At the ML-r²SCAN+D3 level, non-crystalline Ge50S21Si18Ga11 (remark: a learned potential made the glass) shows a form. energy of -0.20 eV atom⁻¹.